crystal, symmetry, system, functional, remark, result
orthorhombic FHNNb, Pca21, -, ML-HSE06+D3, -, predicted band gap 2.42 eV
Ta0.82Ca0.18 glass, -, -, ML-r2SCAN, a learned potential made the glass; the modulus is about 15% above a fully relaxed glass's, Young's modulus 74 GPa
Al0.46Hf0.28Zr0.26O1.77 glass, -, -, ML-r2SCAN+rVV10, a learned potential made the glass, formation energy -3.50 eV/atom
C7H4N2O2, P212121, "(201) surface, from the bulk band edges", ML-HSE06, -, ionization potential 6.56 eV
RbBiO2, I4mm, "(001) surface, from the bulk band edges", ML-r2SCAN, -, ionization potential 3.64 eV
bilayer VBr3, -, -, ML-r2SCAN+rVV10, this method failed a lab check, work of separation 0.202 J/m²
Y3Sc2Ge3, P63/mcm, (10-11) surface, ML-r2SCAN, -, surface energy 1.36 J/m²
silicon titanium boron oxynitride glass (Si0.55Ti0.31B0.14O1.404N0.351), -, -, ML-r2SCAN, a learned potential made the glass, static dielectric constant 8.1
Zn(OH)Br, Pnma, interstitial Br, ML-r2SCAN with HSE06 band edges, further charges may be stable, transition level above valence band (+1/0) 1.68 eV
ZrIr3/c-BN (110) stack, -, -, ML-r2SCAN, -, interface energy 3.61 J/m²
amorphous Ge69Ga22Zn9 oxide, -, -, ML-r2SCAN, a learned potential made the glass, static dielectric constant 7.9
Y2GeAt2, R-3m, at 300 K, ML-r2SCAN+rVV10, -, isotopically pure lattice thermal conductivity 4.2 W/(m K)
monoclinic O6V2Zn, C2/m, -, ML-r2SCAN, -, static permittivity 19.8
AgMg (110)/β-silicon nitride-type Si3N4 (10−10), -, -, ML-r2SCAN+rVV10 with HSE06 band edges, -, electron barrier 3.33 eV
amorphous Sn55Zn24In21 oxide, -, -, ML-r2SCAN+rVV10, a learned potential made the glass, formation energy -1.73 eV/atom
Cu2OF2, C2/c, -, ML-r2SCAN+U+rVV10, -, mean electron mass 6.6 electron masses
CdSiAsN, I212121, "neutral N vacancy, N-rich", ML-r2SCAN, -, defect formation energy 3.27 eV
Ti4SiHgO11, P1, -, ML-r2SCAN+rVV10, -, bulk modulus 155 GPa
CuInSeS, Cc, N on Se's site, ML-r2SCAN with HSE06 band edges, further charges may be stable, transition level above valence band (0/-1) 0.09 eV
Sn (100)/Ti2N (110), -, -, ML-r2SCAN+rVV10, this method failed a lab check, work of separation 2.71 J/m²
Ti0.48Zr0.26Hf0.18Al0.08O1.96 glass, -, -, ML-r2SCAN, a learned potential made the glass, static dielectric constant 23.8
tetragonal Al2BeGeP4, I-4, -, ML-HSE06, -, predicted band gap 1.78 eV
Li2MgSiS4, Pna21, -, ML-r2SCAN, -, bulk modulus 43.2 GPa
monoclinic Ag3S2SbSe2, C2, "V_Se, in the growth regime where the defect forms most readily", ML-r2SCAN+rVV10 with HSE06 band edges, further charges may be stable, formation energy with Fermi level in mid gap 0.83 eV